Machine-learning estimates for known or invented materials

* N2NbHfB4 (space group Amm2): ML-DFT (r2SCAN) Young's modulus 492 GPa
* Co5Cr3Sn16 (space group Cm): ML-DFT (r2SCAN) magnetic moment 0.001 μB/atom
* Al2K3Nb3O12 (space group #157): ML-DFT (r2SCAN) cohesive energy 6.00 eV/atom
* Pb15Se16O45(TiO3) (space group P1): ML-hybrid DFT (HSE06) volume 16.5 Å³/atom
* Zn4TeSe2S (space group I-42m): ML-r2SCAN shifted to the HSE06 gap efficiency of an ideal solar cell 0.5 μm thick by direct absorption 14.4 %
* AsNiZn2 (space group #166): ML-DFT (r2SCAN) interband ε2 (0.5 eV) 25.9
* Cd2S3Zn (space group #36), sulfur-on-zinc antisite: ML-DD-RSH-CAM (remark: further charges may be stable) transition level below conduction band (+1/0) 1.88 eV
* Bi3Na (space group #123): ML-r2SCAN+rVV10 reflectance (550 nm) 80.2 %
* Pr2Si3Zn (space group #44): ML-DFT (r2SCAN) Young's modulus 149 GPa
* Co2F5Li4O4V (space group #36): ML-r2SCAN+U magnetisation 0.002 T
* ordered CuIn0.2Al0.8 (space group #123): ML-DFT (r2SCAN) density 6.50 g/cm³
* BiIn2RuO8 (space group Cmmm): ML-r2SCAN shifted to the HSE06 gap onset of direct absorption at 10 per μm 2.15 eV